amorphous SiO2/HfO2 stack with an oxide layer whose cations are 75% tantalum and 25% thulium
functional: ML-r²SCAN
remark: a learned potential made the glass; this method failed a lab check; the HfO2 is largely crystalline
ΔVth: -0.09 V

amorphous SiO2/HfO2 with an oxide layer of 50% Rb and 50% Ge
functional: ML-r²SCAN
remark: a learned potential made the glass; this method failed a lab check; the HfO2 is largely crystalline
ΔVth: -1.13 V

amorphous SiO2/HfO2 stack with an oxide layer whose cations are 75% terbium and 25% gallium
functional: ML-r²SCAN
remark: a learned potential made the glass; this method failed a lab check; the HfO2 is largely crystalline
ΔVth: -0.32 V

amorphous SiO2/HfO2 stack with an oxide layer whose cations are 75% scandium and 25% niobium
functional: ML-r²SCAN
remark: a learned potential made the glass; this method failed a lab check; the HfO2 is largely crystalline
ΔVth: -0.10 V

amorphous SiO2/HfO2 stack with an oxide layer whose cations are 50% mercury and 50% yttrium
functional: ML-r²SCAN
remark: a learned potential made the glass; this method failed a lab check; the HfO2 is largely crystalline
ΔVth: -0.69 V

amorphous SiO2/HfO2 stack with an oxide layer whose cations are 75% aluminum and 25% barium
functional: ML-r²SCAN
remark: a learned potential made the glass; this method failed a lab check; the HfO2 is largely crystalline
ΔVth: -0.40 V

amorphous SiO2/HfO2 stack with an oxide layer whose cations are 50% dysprosium and 50% germanium
functional: ML-r²SCAN
remark: a learned potential made the glass; this method failed a lab check; the HfO2 is largely crystalline
ΔVth: -0.20 V

amorphous SiO2/HfO2 interface with 3.6×10¹⁴ cations per cm² (50% Ce, 50% V) added as an oxide layer
functional: ML-r²SCAN
remark: a learned potential made the glass; this method failed a lab check; the HfO2 is largely crystalline
ΔVth: -0.44 V